{"compound": "La2YSc3Si2Ge", "space_group": "P63/mmc", "system": "(10-10) surface", "method": "ML-DFT-r2SCAN", "E_surf [J/m²]": 1.09}